Machine-learning estimates, not calculations

compound & space group & system & functional & remark & result \\
\hline
HfZrO4 & Pc & one Cu atom in an interstitial position with the Ti-on-Zr substitution as its nearest neighbour, an ordered alloy & estimated HSE06 & - & energy lowering upon pairing, Ti_Zr(-1) + Cu_i(+1) → Ti_Zr–Cu_i(0) 0.66 eV \\
alpha-Al2O3 & R-3c & complex of gallium substituting for oxygen and substitutional scandium on the aluminum sublattice & ML-estimated HSE06 & - & complex binding energy, Ga_O(-2) + Sc_Al(-1) → Ga_O–Sc_Al(-3) 0.54 eV \\
monoclinic HfO2 & - & P on the O site paired with a Be interstitial & ML-predicted HSE06 & - & fixed-charge binding energy for P_O(-1) + Be_i(+2) → P_O–Be_i(+1) 1.26 eV \\
silicon & - & one Pd atom in place of a host Si atom adjacent to an extra Si atom between lattice sites & surrogate HSE06 & shallow levels aren't counted & ε(0/-1) measured down from the conduction band edge 0.18 eV \\
AlAs & F-43m & interstitial Ga diffusion, zinc-blende, charge -1 & ML-predicted r2SCAN & - & migration enthalpy 1.04 eV \\
bixbyite In2O3 & - & nearest-neighbour configuration of a single Cl atom replacing O and the N_O substitutional defect & ML-estimated HSE06 & - & binding energy (attraction positive) for Cl_O(+1) + N_O(+3) → Cl_O–N_O(+4) -1.09 eV \\
monoclinic ZrO2 & P21/c & single Zr vacancy with the V_Zr defect as its nearest neighbour & surrogate HSE06 & - & binding energy (positive if they attract) (Fermi level at mid-gap) -1.11 eV \\
3C-SiC & - & first-neighbour pair formed by a single Cr interstitial and the V_C defect & ML-predicted HSE06 & - & energy gain upon v_C(0) + Cr_i(+1) → v_C–Cr_i(+1) 2.83 eV \\
alpha-quartz SiO2 & P3221 & extra, interstitial F atom beside a Cu atom at an interstitial site & surrogate HSE06 & shallow levels aren't counted & transition level above valence band (0/-2) 6.74 eV \\
tetragonal SrTiO3 & I4/mcm & Y_Sr-Cu_i complex & ML-estimated HSE06 & shallow levels aren't counted & E(+3/+2) − E_VBM 1.59 eV \\
quartz-type GeO2 & - & Al on Ge's site next to Si on Ge's site & ML-predicted HSE06 & - & reaction energy gain for Al_Ge(-1) + Si_Ge(0) → Al_Ge–Si_Ge(-1) -0.02 eV \\
Cu2O & Pn-3m & mobile interstitial Sn [+4], cuprite & ML-HSE06 & - & rate-limiting migration barrier 1.02 eV \\
TiO2 & P42/mnm & migration of interstitial F, rutile, charge -1 & ML-estimated r2SCAN & - & long-range migration barrier 0.48 eV \\
rhombohedral LaAlO3 & R-3c & one Ag atom in place of a host Al atom and P substituting for O on neighbouring sites & ML-HSE06 & shallow levels aren't counted & -2/-3 charge-state transition energy above the VBM 2.94 eV \\
c-BN & - & one Cl atom in an interstitial position next to the Mg-on-B substitution & estimated HSE06 & - & binding energy (positive if they attract) (Fermi level at the valence band's top) 1.23 eV \\
HfSiO4 & I41/amd & interstitial C atom paired with the Mo-on-Hf substitution at nearest-neighbour distance & ML-estimated HSE06 & - & complex binding energy, Mo_Hf(0) + C_i(-2) → Mo_Hf–C_i(-2) 1.56 eV \\
wurtzite AlN & P63mc & Ga atom occupying an Al site paired with a Nb atom occupying an Al site & ML-HSE06 & - & binding energy at E_F = mid-gap 0 eV \\
InP & - & Cl_P–V_P pair in the +3 charge state, zinc-blende & estimated r2SCAN & - & long-range migration barrier 2.22 eV \\
bulk 2H-WSe2 & - & Ga on W's site next to interstitial K & estimated HSE06 & shallow levels aren't counted & ε(0/-1) above the valence band maximum 0.27 eV \\
β-Ga2O3 & - & beryllium replacing a gallium atom paired with molybdenum at a gallium site & surrogate HSE06 & shallow levels aren't counted & location of ε(+1/0) above the valence band edge 2.48 eV \\
MgO & Fm-3m & substitutional lithium on the magnesium sublattice beside a C_O substitution & ML-estimated HSE06 & - & binding energy with the Fermi level at the conduction band's bottom -1.04 eV \\
wurtzite BeO & - & Hf_Be-Li_i pair & ML-estimated HSE06 & - & complex binding energy with E_F at the conduction band's bottom 1.52 eV \\
wurtzite ZnO & P63mc & Ge on the Zn sublattice adjacent to Cl substituting for O & estimated HSE06 & - & energy lowering upon pairing, Cl_O(+1) + Ge_Zn(0) → Cl_O–Ge_Zn(+1) 0.05 eV \\
wurtzite GaN & - & Cd_Ga-N_i pair & ML-predicted HSE06 & - & binding energy (attraction positive) for Cd_Ga(0) + N_i(+1) → Cd_Ga–N_i(+1) 1.33 eV \\
zinc-blende GaAs & - & complex of a zirconium atom occupying a gallium site and a lithium atom at an interstitial site & estimated HSE06 & shallow levels aren't counted & depth of the +2/0 level below the CBM 0.14 eV \\
La2O3 & - & interstitial I in the +3 charge state, hexagonal & ML-HSE06 & - & long-range migration barrier 1.43 eV \\
SiGe, ordered as zinc blende (the real alloy is random) & - & single Y atom replacing Ge in the first coordination shell of substitutional O on the Ge site & estimated HSE06 & - & binding energy associated with O_Ge(0) + Y_Ge(-1) → O_Ge–Y_Ge(-1) 1.2 eV \\
β-Si3N4 & - & Na_i defect paired with a single Si vacancy at nearest-neighbour distance & surrogate HSE06 & - & binding energy with the Fermi level at the conduction band's bottom 3.02 eV \\